Properties predicted by machine learning for known or invented materials (not simulated directly)

ML-r2SCAN meta-GGA run on Ca18O19Os (R-3) finished: mean electron mass = 2.63 m_e
ML-r2SCAN meta-GGA run on Li2O2SSm2Te (P4mm) finished: energy of formation = -2.59 eV/atom
ML-r2SCAN+rVV10 with HSE06 band edges run on Nb(110) bonded to GaPO4(01−12) (berlinite structure) finished: electron barrier = 2.28 eV
ML-HSE06 hybrid DFT run on Al2Ca3O12Si3 garnet, Cl(O) defect (remark: further charges may be stable) finished: transition level above valence band (0/-1) = 6.17 eV
ML-r2SCAN meta-GGA run on C2EuMgN4 (Pmm2) finished: predicted band gap = 0.44 eV
ML-HSE06 hybrid DFT run on amorphous aluminum phosphorus lanthanum oxide (Al0.37P0.37La0.26O1.87) (remark: a learned potential made the glass) finished: predicted gap with tail states = 5.75 eV
an ML model of the study of a defect (r2SCAN, against HSE06's band edges, with one trapped carrier's self-interaction removed) run on Ga4O8Ti (C2/m), H(i) defect (remark: further charges may be stable) finished: defect's formation energy in mid-gap, under the growth that favours it = -0.46 eV
ML-RPBE run on BaO6Ru4 (P4/mmm), (103) slab finished: adsorption energy of CH3 by RPBE = 0.45 eV
ML-r2SCAN meta-GGA run on Cr2Zr (Cmcm) finished: predicted band gap = 0.00 eV
ML-r2SCAN with HSE06 band edges run on CaCu2O4 (I41/a), Er on Cu's site (remark: further charges may be stable; 4f levels left out) finished: transition level above valence band (+1/0) = 0.93 eV
ML-r2SCAN+rVV10 with HSE06 band edges run on Cu(001) bonded to YF3(001) (β-YF3 structure) finished: electron barrier = 4.21 eV
ML-r2SCAN+U run on GaO5Se2 (C2/c), (001) slab, from the bulk band edges finished: ionization energy = 6.21 eV